A fitted model's guesses for possibly hypothetical materials (not calculations).

Task: estimate the ML-r2SCAN+rVV10 result for CaMn$_2$Mg$_2$ in #139.
Answer: bulk modulus 41.1 GPa

Task: estimate the ML model of a dielectric-dependent hybrid with spin–orbit coupling result for β-Al$_{1.25}$Ga$_{0.75}$O$_3$/β-Al$_{0.75}$Ga$_{1.25}$O$_3$ on β-Ga$_2$O$_3$(001) (remark: this method failed a lab check).
Answer: hole barrier from the first layer into the second -0.14 eV

Q: What does ML-r2SCAN with HSE06 band edges give for the CrSi/Si(111) interface, with interfacial Pt (remark: this method failed a lab check)?
A: The electron barrier is 0.62 eV.

Task: estimate the ML-r2SCAN+rVV10 result for Ca2PdSb2 in C2/m.
Answer: estimated band gap 0.00 eV

Q: What does an ML model of a learned potential give for a-(SiO$_2$)$_{0.734}$(Al$_2$O$_3$)$_{0.266}$?
A: The density is 2.41 g/cm³.

Q: What does ML-r2SCAN+rVV10 with HSE06 band edges give for InGaAs$_2$(100) [zincblende (110)] on a MgSe(100) substrate?
A: The valence offset (film less substrate) is 1.14 eV.

Task: estimate the ML-RPBE result for Y$_2$AgAu$_2$(201) in #127.
Answer: adsorption energy of OH by RPBE -1.73 eV

Q: What does ML-r2SCAN+rVV10 give for Cu$_2$MnGeS$_4$(114) in #121 (from the bulk band edges)?
A: The ionization energy is 5.55 eV.